A fitted model's guesses for real and hypothetical materials:

[ML-r2SCAN meta-GGA] germanium(110) with a Ti₃Pt₅ overlayer: interfacial energy = 0.72 J m⁻²
[ML-DFT (PBEsol)] Y₄Mg₂InSi₅ (P2₁/m): bulk modulus B0 = 79 GPa
[ML-r2SCAN+rVV10] body-centered tetragonal indium(110)/tetragonal praseodymium oxyiodide (001) interface (remark: this method failed a lab check): work of separation = 0.24 J m⁻²
[ML-r2SCAN meta-GGA] CaIn₂Sn (P4/mmm): formation energy per atom = -0.39 eV atom⁻¹